{"compound": "FeGa16Ni4Ru", "space_group": "I4/mmm, no. 139", "method": "ML-DFT-r2SCAN", "unscreened plasma frequency [eV]": 3.56}
{"compound": "CHf3Sb (110) surface", "space_group": "Pm-3m, no. 221", "method": "ML-DFT-r2SCAN", "E_vac − EF [eV]": 3.34}
{"compound": "CdZrF6", "space_group": "P42/n", "method": "ML-TASK", "predicted electronic band gap [eV]": 7.54}
{"compound": "Ga5SnSr6", "space_group": "P4/mmm, no. 123", "method": "ML-DFT-r2SCAN", "rigidity modulus [GPa]": 22.2}
{"compound": "F24Mn3Nb4Pd", "space_group": "R-3, no. 148", "method": "ML-r²SCAN+U", "remark": "without LO-TO splitting", "top zone-centre optical mode [cm⁻¹]": 676}
{"compound": "AmS4Ta", "space_group": "C2/c, no. 15", "system": "tantalum antisite on the americium site (TaAm)", "method": "ML-DFT-HSE06", "remark": "further charges may be stable", "transition level ε(1+/0) measured from the VBM [eV]": 1.12}
{"compound": "crystalline TaYN2 on HfO2", "method": "ML-DFT-r2SCAN", "remark": "a learned potential made the glass", "unrelaxed work of separation [J m-2]": 2.09}
{"compound": "F15LuZr3", "space_group": "R3m, no. 160", "method": "ML-DFT-HSE06", "ε∞": 2.33}